La2O3 (P-3m1); ML-r2SCAN+U (remark: without LO-TO splitting); maximum zone-center phonon frequency (no LO-TO splitting): 435 cm⁻¹
Ba₂Ra₂Fe₄S₅O₅ (No. 146); ML-r2SCAN+U (remark: without LO-TO splitting); maximum zone-center phonon frequency (no LO-TO splitting): 679 cm⁻¹
CoTiTa₂O₈ (No. 5); ML-r2SCAN+U (remark: without LO-TO splitting); maximum zone-center phonon frequency (no LO-TO splitting): 857 cm⁻¹
RaBi₂O₄ (No. 59); ML-r2SCAN+U (remark: without LO-TO splitting); maximum zone-center phonon frequency (no LO-TO splitting): 619 cm⁻¹